Estimates, from a fitted model

Columns: ML-estimated energy gap [eV]; ML-estimated room-temperature thermal conductivity [W/(m K)]
MgAg2GeS4 = 2.7 0.66
In0.87Ga1.13HgSe4 = 1.8 1.05
KAg4CrS4 = 1.2 0.334
Sm2Bi2Ru2Cl2O9 = 1.3 2.11
ZrS1.7Se0.3 = 1.6 5.1
AgH3C2O6 = 4.2 1.11
CaH2Se2O4 = 4.0 1.73
Li5GaTe4 = 2.1 1.93
BiV3(PbS4)3 = 1.1 0.66
CsPbI2.21Br0.79 = 1.9 0.232
CsDySiO4 = 6.5 1.63
Ba0.71Pb0.29S = 2.2 0.82
Rb2SnBr5.7I0.3 = 2.5 0.51
CsBiP2S6 = 2.3 0.71
Ca2MgMoO6 = 2.7 3.31
Sb0.58Bi1.29La0.05S3.08 = 1.3 0.69
K2Sn(SbSe3)2 = 1.4 0.65
Ge0.75C0.25 = 1.0 25.9
K2GeSe3 = 2.3 0.94
Tl2NiSn3Te8 = 0.42 0.433
La3Ag9SnSe11 = 1.3 0.320
Sn3Te2Cl2 = 1.1 0.69
Al2(SeO4)3 = 5.3 4.86
ZnIn2Te1.02Se2.98 = 1.7 1.84
CoSbYO4Cl = 2.5 2.84
Pb0.44Sn0.56S = 1.1 0.51
Sr(GaSe2)2 = 2.9 1.43
SiO1.7S0.3 = 6.8 6.0
CaTa2V2O11 = 2.6 2.69
AlP0.3Ta0.7SSe3 = 1.9 1.58
Na2Cd(SeO3)2 = 4.7 1.49
Sr3CrSb2O9 = 2.7 2.16